These calculated values have been blurred a little, so none is exact

## CSi (P6_3mc, No. 186), migration of the P_{Si}–V_{Si} pair, 4H, doubly negative, unpaired electrons: 1
approximate HSE06 results
migration barrier (within the (0 0 1) plane): 3.55 eV

## cubic AsGa, Be_{Ga}-Si_{As} pair
approximate HSE06 results
binding energy (positive if they attract) (Be_Ga(-1) + Si_As(-1) + h⁺ → Be_Ga–Si_As(-1)): -0.51 eV

## monoclinic HfO2, S_{O}-F_{i} pair
approximate HSE06 results
remark: S_O–F_i can rearrange into a lower defect; the host may rearrange around F_i(0); F_i can rearrange into a lower defect
binding energy (positive if they attract) (between neutral defects): 1.46 eV

## N4Si3 (P6_3/m, No. 176), interstitial Sn diffusion, β-phase, net charge 0
approximate r2SCAN results
migration barrier (along [0 0 1]): 0.14 eV

## α-quartz O2Si (P3_221, No. 154), N_{O}-H_{i} pair
approximate HSE06 results
remark: N_O–H_i(-2) is lower with its parts further apart
transition level below conduction band (0/-2): 0.3 eV

## cubic Y2O3 (Ia-3), Ge on Y's site next to N on O's site
approximate HSE06 results
remark: some electrons of Ge_Y–N_O(-3) may be the host's own
transition level above valence band (-2/-3): 5.52 eV

## rock-salt MgO, Al_{Mg}-Na_{Mg} pair
approximate HSE06 results
binding energy (positive if they attract) (between neutral defects): 6.9 eV

## GaInO4Zn (P2/m, No. 10), Li_{Zn}-V_{Zn} pair, an ordered alloy
approximate HSE06 results
remark: the host may rearrange around Li_Zn–v_Zn(0); the host may rearrange around v_Zn(0)
binding energy (positive if they attract) (between neutral defects): 1.11 eV

## Ta (Im-3m), N migration by the interstitial mechanism, bcc
approximate r2SCAN results
migration barrier (in all three dimensions): 1.39 eV

## theta-Al2O3, V_{Al}-H_{i} pair
approximate HSE06 results
remark: v_Al–H_i(-4) may not be converged; v_Al(-3) may not be converged
binding energy (positive if they attract) (Fermi level at the conduction band's bottom): -0.63 eV

## SZn (F-43m, No. 216), interstitial Sb diffusion, zinc-blende, singly negative
approximate r2SCAN results
remark: In r2SCAN a form with the displaced host atom further from the guest, or the host further rearranged, lies up to 0.2 eV below the lowest compact form
migration barrier (in all three dimensions): 0.61 eV

## zinc-blende SeZn, Cl_{Se}-N_{Se} pair
approximate HSE06 results
binding energy (positive if they attract) (Fermi level at the conduction band's bottom): 0.49 eV

## bixbyite O3Sc2, Si_{Sc}-Si_{Sc} pair
approximate HSE06 results
transition level above valence band (+3/+2): 0.98 eV

## HfZrO4 (Pc), C on O's site next to C on O's site, an ordered alloy
approximate HSE06 results
remark: the host may rearrange around C_O–C_O(+6); C_O–C_O(+6) may not be converged; a level of C_O–C_O may be missing
binding energy (positive if they attract) (C_O(+3) + C_O(+3) → C_O–C_O(+6)): 1.79 eV

## h-BN (P6_3/mmc, No. 194), O_{N}-O_{N} pair
approximate HSE06 results
binding energy (positive if they attract) (Fermi level at the valence band's top): -1.23 eV

## wurtzite GaN (P6_3mc, No. 186), Fe_{Ga}-O_{N} pair
approximate HSE06 results
binding energy (positive if they attract) (between neutral defects): 0.6 eV

## monoclinic O2Zr, N_{O}-H_{i} pair
approximate HSE06 results
binding energy (positive if they attract) (between neutral defects): 4.76 eV

## Ge-I, As_{Ge}-Sb_{Ge} pair
approximate HSE06 results
binding energy (positive if they attract) (Fermi level at the conduction band's bottom): -0.05 eV

## O4SiZr (I4_1/amd, No. 141), interstitial Ti diffusion, zircon-type, doubly positive, unpaired electrons: 2
approximate HSE06 results
migration barrier (along [0 0 1]): 0.89 eV

## β-Ga2O3 (C2/m, No. 12), Be_{Ga}-Si_{Ga} pair
approximate HSE06 results
binding energy (positive if they attract) (Fermi level at the host's own trapped hole's level): -0.29 eV

## La2O3 (P-3m1, No. 164), interstitial Ni diffusion, hexagonal, doubly positive, unpaired electrons: 2
approximate r2SCAN results
remark: The lowest form's or the saddle's largest moves, in the smaller cell and then in HSE06, add up to over 0.8 Å, so HSE06's value is less sure
migration barrier (within the (0 0 1) plane): 0.86 eV

## AlN (P63mc), Co migration by the interstitial mechanism, wurtzite, charge 0, unpaired electrons: 1
approximate r2SCAN results
remark: The lowest form's or the saddle's largest moves, in the smaller cell and then in HSE06, add up to over 0.8 Å, so HSE06's value is less sure
migration barrier (within the (0 0 1) plane): 0.68 eV

## hafnon (HfO4Si), V_{Hf}
approximate HSE06 results
remark: the host may rearrange around v_Hf(+1)
transition level above valence band (+1/0): 0.65 eV

## OSn (P4/nmm, No. 129), interstitial Mo diffusion, tetragonal, doubly positive, unpaired electrons: 2
approximate r2SCAN results
remark: The search reached its limit of time before it had tried every likely hop, so a lower path is likelier than usual
migration barrier (within the (0 0 1) plane): 2.07 eV

## CTi (Fm-3m, No. 225), migration of the Ag_{Ti}–V_{Ti} pair, rock-salt
approximate r2SCAN results
remark: The search reached its limit of time before it had tried every likely hop, so a lower path is likelier than usual; The C atoms round a vacancy of Ti can bond to each other in many ways, of which a search meets only some
migration barrier (in all three dimensions): 5.68 eV

## diamond cubic Si, Al_{Si}-Au_{Si} pair
approximate HSE06 results
binding energy (positive if they attract) (Fermi level at the conduction band's bottom): 0.72 eV

## bixbyite In2O3 (Ia-3), Al on In's site next to N on O's site
approximate HSE06 results
remark: the host may rearrange around Al_In–N_O(+5); Al_In–N_O(+5) may not be converged; the host may rearrange around Al_In–N_O(+4)
transition level below conduction band (+5/+4): 2.36 eV

## rutile SnO2 (P42/mnm), Nb on Sn's site next to Zn on Sn's site
approximate HSE06 results
binding energy (positive if they attract) (Nb_Sn(+1) + Zn_Sn(-2) → Nb_Sn–Zn_Sn(-1)): 1.34 eV

## CdTe (F-43m, No. 216), interstitial Br diffusion, zinc-blende, singly negative
approximate HSE06 results
migration barrier (in all three dimensions): 0.86 eV

## CaF2 (Fm-3m), Y on Ca's site next to interstitial F
approximate HSE06 results
transition level below conduction band (+1/0): 8.13 eV

## ZB InP, N_{P}-V_{P} pair
approximate HSE06 results
binding energy (positive if they attract) (Fermi level at mid-gap): 0.25 eV